ML estimates for known or invented materials (not calculations)

With ML-r²SCAN, we obtain for Rh3Cr on amorphous Al2O3 with 2 O/nm² between them (remark: a learned potential made the glass; this method failed a lab check) an effective metal work function of 4.96 eV.
With ML-r²SCAN, we obtain for Al2O3 covered by Sr (remark: a learned potential made the glass; this method failed a lab check) an effective metal work function of 3.28 eV.
Calculations on HfSiO4 covered by HfBe with ML-r²SCAN (remark: a learned potential made the glass; this method failed a lab check) yield an effective metal work function of 3.91 eV.
With ML-r²SCAN, we obtain for HfO2 covered by Sn3Pt (remark: a learned potential made the glass; this method failed a lab check) an effective metal work function of 4.29 eV.
With ML-r²SCAN, we obtain for HfO2 covered by largely disordered GaZr (remark: a learned potential made the glass; this method failed a lab check) an effective metal work function of 3.62 eV.
Calculations on Al2O3 covered by NbCr with ML-r²SCAN (remark: a learned potential made the glass; this method failed a lab check) yield an effective metal work function of 3.85 eV.
With ML-r²SCAN, we obtain for ZrO2 covered by Pb3Pt (remark: a learned potential made the glass; this method failed a lab check) an effective metal work function of 4.13 eV.
With ML-r²SCAN, we obtain for Nb3Pt on amorphous Al2O3 (remark: a learned potential made the glass; this method failed a lab check) an effective metal work function of 4.02 eV.
With ML-r²SCAN, we obtain for Al2O3 covered by largely disordered Au3Al, interfacial oxygen 2 nm⁻² (remark: a learned potential made the glass; this method failed a lab check) an effective metal work function of 5.00 eV.
Calculations on HfO2 covered by PtRe with ML-r²SCAN (remark: a learned potential made the glass; this method failed a lab check) yield an effective metal work function of 4.62 eV.
With ML-r²SCAN, we obtain for ZrO2 covered by Pt3Y (remark: a learned potential made the glass; this method failed a lab check) an effective metal work function of 4.41 eV.
Calculations on crystalline HfZrN2 on amorphous ZrO2 with 4.5 O/nm² between them with ML-r²SCAN (remark: a learned potential made the glass; this method failed a lab check) yield an effective metal work function of 3.79 eV.
With ML-r²SCAN, we obtain for largely disordered Sc3Ir on amorphous Al2O3 (remark: a learned potential made the glass; this method failed a lab check) an effective metal work function of 3.38 eV.
Calculations on FeMo on amorphous Al2O3 with 4.5 O/nm² between them with ML-r²SCAN (remark: a learned potential made the glass; this method failed a lab check) yield an effective metal work function of 4.64 eV.
With ML-r²SCAN, we obtain for Al2O3 covered by crystalline TaYN2 (remark: a learned potential made the glass; this method failed a lab check) an effective metal work function of 3.88 eV.
Calculations on SiO2 covered by LaTc with ML-r²SCAN (remark: a learned potential made the glass; this method failed a lab check) yield an effective metal work function of 3.03 eV.